Rough figures, taken from calculations and perturbed at random.

Approximate r2SCAN meta-GGA migration barrier in all three dimensions for migration of the Zn interstitial in In₂O₃ (Ia-3, cubic, bixbyite, +2 charge state): 0.64 eV.
Method: approximate HSE06 hybrid DFT; property: migration barrier in all three dimensions; structure: Hf migration by the interstitial mechanism in In2O3 (Ia-3, bixbyite, charge +4) (remark: In r2SCAN a form with the displaced host atom further from the guest, or the host further rearranged, lies up to 0.9 eV below the lowest compact form); value: about 1.5 eV.
Method: approximate r2SCAN meta-GGA; property: ΔE_m for migration in the (0 0 1) plane; structure: migration of the Ti interstitial in WSe₂ (P6₃/mmc, hexagonal, bulk 2H, +2 charge state, unpaired electrons: 2) (remark: r2SCAN's barrier changed by -0.13 eV from the smaller supercell to the larger, so it may not be converged in the cell's size); value: 1.37 eV.
For migration of the Pd interstitial in YF₃ (Pnma, orthorhombic, orthorhombic, neutral), approximate r2SCAN meta-GGA gives the energy barrier for migration along [0 1 0] as 0.62 eV.
The short answer is that the approximate HSE06 hybrid DFT ΔE_m for migration in the (0 0 1) plane for migration of the Cu interstitial in BN (P6₃/mmc, hexagonal, hexagonal, +1 charge state) (remark: The lowest form's or the saddle's largest moves, in the smaller cell and then in HSE06, add up to over 0.8 Å, so HSE06's value is less sure) is 0.1 eV.
